# Output of a DFT surrogate for real and hypothetical materials

We ran ML-DFT-r2SCAN on Co3SnSi (Pmc2_1, orthorhombic) and found that its bulk modulus is 161 GPa.
We ran ML-DFT-r2SCAN on TbAgSn (P6_3mc, hexagonal) and found that its bulk modulus is 78 GPa.
When BaPdGa2Ge (I4mm, tetragonal) is calculated with ML-DFT-r2SCAN, the bulk modulus is 67 GPa.
We ran ML-DFT-r2SCAN on Li4Sc3Zr7Ir8Cu3Ge6Sb4 (P2) and found that its bulk modulus is 144 GPa.